{"compound": "monoclinic MnCoLiGeO6", "space_group": "P2_1/c", "method": "ML-HSE06 hybrid DFT", "predicted least direct gap [eV]": 3.29}
{"compound": "tetragonal B2SO6", "space_group": "P4_2/mnm", "method": "ML-HSE06 hybrid DFT", "predicted least direct gap [eV]": 7.77}
{"compound": "tetragonal silver hydride (AgH)", "space_group": "P4_2/mmc", "method": "ML-r2SCAN meta-GGA", "predicted least direct gap [eV]": 1.20}
{"compound": "triclinic thallium zirconium niobium oxide (TlZr9NbO21)", "space_group": "P-1", "method": "ML-HSE06 hybrid DFT", "predicted least direct gap [eV]": 4.09}
{"compound": "monoclinic BaAlSi2BiS9", "space_group": "P2_1/m", "method": "ML-HSE06 hybrid DFT", "predicted least direct gap [eV]": 2.19}
{"compound": "monoclinic copper nickel oxide (Cu2Ni3O5)", "space_group": "C2/m", "method": "ML-r²SCAN+U", "predicted least direct gap [eV]": 1.58}
{"compound": "tetragonal potassium magnesium hydride (K2MgH4)", "space_group": "I4/mmm", "method": "ML-HSE06 hybrid DFT", "predicted least direct gap [eV]": 4.91}
{"compound": "monoclinic C8H8RaN4NaO2S4", "space_group": "P2_1/c", "method": "ML-HSE06 hybrid DFT", "predicted least direct gap [eV]": 3.63}
{"compound": "monoclinic thallium scandium plutonium sulfide (Tl3Sc2PuS6)", "space_group": "C2/m", "method": "ML-HSE06 hybrid DFT", "predicted least direct gap [eV]": 2.19}
{"compound": "CuCr2O5", "space_group": "C2/c", "method": "ML-r²SCAN+U", "predicted least direct gap [eV]": 0.34}
{"compound": "Eu2Tm4Ge3Te8Se4", "space_group": "P21", "method": "ML-r2SCAN meta-GGA", "remark": "4f levels left out", "predicted least direct gap [eV]": 0.28}
{"compound": "KSc5S8", "space_group": "C2/m", "method": "ML-r2SCAN meta-GGA", "predicted least direct gap [eV]": 2.06}